Surrogate-model predictions

Pnma Ca2SiO4(100) on R-3m CuAlO2(01-12) | ML-estimated r2SCAN+rVV10 | work of interfacial separation 0.72 J m-2
film of W(111) [Im-3m] on Ni3B(010) [Pnma] | ML-estimated r2SCAN+rVV10 | work of interfacial separation 5.81 J m-2
P42/nmc ZrO2(001) on Fm-3m NaH(100) | ML-estimated r2SCAN+rVV10 | work of interfacial separation 0.53 J m-2
β-NaFeO2-type LiGaO2(100)–Cu3Au(111) interface | ML-estimated r2SCAN+rVV10 (remark: this method failed a lab check: a work of adhesion's change between two substrates) | work of separation (WoS) 1.55 J m-2
film of Co2FeGa(111) [Fm-3m] on Tl(10-11) [P63/mmc] | ML-estimated r2SCAN+rVV10 | work of interfacial separation 2.3 J m-2
film of ZrB12(100) [Fm-3m] on Nb3Al2C(100) [P4132] | ML-estimated r2SCAN+rVV10 | work of interfacial separation 4.64 J m-2
film of NbTe4(100) [P4/mcc] on Mo2N(001) [I41/amd] | ML-estimated r2SCAN+rVV10 | work of interfacial separation 1.63 J m-2
film of PtSe2(0001) [P-3m1] on YSi(010) [Cmcm] | ML-estimated r2SCAN+rVV10 | work of interfacial separation 1.48 J m-2
P63/mmc Ti(0001) on P42/mnm SnO2(100) | ML-estimated r2SCAN+rVV10 (remark: this method failed a lab check: work of separation) | work of interfacial separation 5.81 J m-2
film of Ir4Si5(001) [P21/m] on Rb2PtCl6(111) [Fm-3m] | ML-estimated r2SCAN+rVV10 (remark: this method failed a lab check: work of separation) | work of interfacial separation 1.16 J m-2
film of HfTe3(001) [P21/m] on SrGd2O4(001) [Pnma] | ML-estimated r2SCAN+rVV10 (remark: this method failed a lab check: work of separation) | work of interfacial separation 0.53 J m-2
I4/m Zr5Te4(100) on Fd-3m C(110) | ML-estimated r2SCAN+rVV10 (remark: this method failed a lab check: work of separation) | work of interfacial separation 2.08 J m-2